Calculated results with some random noise added

monoclinic HfO2 [P21/c], nearest-neighbour configuration of In at a site normally held by Hf and the C-on-O substitution by approximate HSE06 → neutral complex dissociation energy 3.05 eV
α-Al2O3 [R-3c], vacant aluminum site beside a chlorine atom occupying an oxygen site by approximate HSE06 (remark: Cl_O–v_Al can rearrange into a lower defect; v_Al can rearrange into a lower defect) → binding energy, neutral complex from neutral partners 9.5 eV
monoclinic ZrO2, nearest-neighbor pair of substitutional Sc on the Zr sublattice and a La_Zr substitution by approximate HSE06 (remark: the host may rearrange around La_Zr–Sc_Zr(+1); a lower state of La_Zr–Sc_Zr(+1) may be missing; the host may rearrange around La_Zr(+1)) → binding energy (positive if they attract) (La_Zr(+1) + Sc_Zr(0) → La_Zr–Sc_Zr(+1)) 1.84 eV
alpha-GaN, missing Ga atom next to a V_N vacancy by approximate HSE06 (remark: a lower state of v_Ga–v_N(+2) may be missing) → ε(+3/+2) referenced to the valence band edge -0.06 eV